Properties predicted by machine learning for real and hypothetical materials (not simulated directly).

When RbTl2In3F12 (R-3m) is calculated with ML-r2SCAN shifted to the HSE06 gap, the refractive index at 589 nm (E ⊥ c) is 1.58.
When Ca3Sn (Pm-3m) is calculated with ML-r²SCAN, the stiffness matrix element C11 is 69 GPa.
When Au2CuPS4 (I-4) is calculated with ML-r²SCAN, the m_e* along c is 0.170 m₀.
When Nb8C2N3 (C2/m) is calculated with ML-r²SCAN (remark: probably metallic, and in good metals electrons carry most of the heat), the lower limit of lattice thermal conductivity is 1.59 W/m·K.
When Y6IrSe (Pmmn) is calculated with ML-r²SCAN, the P(E_F) is 4 %.
When non-crystalline Si56N34C6H4 (density 2.353 g/cm³) is calculated with ML-r2SCAN+rVV10 (remark: a learned potential made the glass), the average bond distance is 1.952 angstrom.
We ran ML-r²SCAN on PdAg2 (P-62m) and found that its plasma frequency along the direction where it is highest is 7.03 eV.
We ran ML-r²SCAN on MnPd2Cu (I4/mmm) and found that its width of the hyperbolic frequency range is 0.000 eV.
We ran ML-r²SCAN on BaLa2Si2 (P4/mbm) and found that its Ranganathan–Ostoja-Starzewski anisotropy index is 0.29.
When Cr3Mn3Ga8 (Pmm2) is calculated with ML-r²SCAN, the longitudinal speed of sound is 4.64 km s⁻¹.
When CaAlH2Br2 (P4mm) is calculated with ML-r2SCAN shifted to the HSE06 gap, the Abbe value is 13.9.
We ran ML-r²SCAN on Ni2Zn2H (Cmce) and found that its calculated density is 8.23 g/cm3.